Estimates, from a fitted model

Columns: ML-estimated energy of formation [eV/at.]; ML-estimated atomic volume [Å³]; ML-estimated shear modulus [gigapascals]; ML-estimated bulk modulus B [gigapascals]; ML-estimated room-temperature thermal conductivity [W/(m K)]
La₂Pt₂Se₅, -1.37 23 32 81 1.48
MoH2I2O3 [Pmn21], -1.08 19.3 9 17.0 1.82
CoGe₂, -0.14 14.4 68 143 33.5
Hf₆Au₅, -0.55 19.3 61 158 20.7
NaGaH₂CO₅, -1.71 10.1 27 48.6 1.75
LaSi13, -0.09 19.3 54 89 21.4
CaCeS₃, -2.26 25 28 60 1.84
Zn₂.₇₄Hf₀.₂₆Dy₅O₁₂, -3.24 14.2 59 137 3.54
Ni3Nb6O11, -2.27 11.3 77 186 3.28
Ag3SbSe3, -0.18 24 6.8 26.4 0.258
GdNi₂O₂(PO₄), -2.47 11.1 64 138 3.53
TiCaS3, -1.80 20 34 71 1.00
Cs₃Ho₃Be₂Te₈, -1.30 35 13 22.8 0.86
K₂TiBr₆, -1.70 31 7.2 14.8 0.61
CoCl₃, -0.87 21 14 23.1 1.89
Eu₄Pb₃, -0.70 34 18 32.7 0.91
Sc2Cu2Se5, -1.17 21 26 58 1.47
H₃WN₃, -0.15 10.8 17 27.3 3.72
K₄Cu₃O₅, -1.24 17.2 19 45.2 2.66
Yb2(SO4)3, -2.30 14.2 26 41.1 3.60
Hf₂O, -1.94 15.2 100 188 22.8
Cu₂NiSnS₄, -0.45 19.2 26 72 2.79
Ru₂C, 0.14 11.2 120 309 19.1
CuH₂, 0.13 7.4 28 60 5.9
CoH₂, 0.03 5.8 67 145 24.9
Ni₂MgAl, -0.42 12.8 56 126 98
PRu₃, -0.32 13.3 90 268 8.8
CaTaCdN₃, -0.95 13.8 69 139 3.31
Y₀.₁Bi₁.₉Te₃, -0.23 34 19 35.2 1.18
Rh₂O₂, -0.70 10.9 63 232 34.1
Cd₅P₃O₁₂F [P6₃/m], -2.16 12.5 35 99 1.90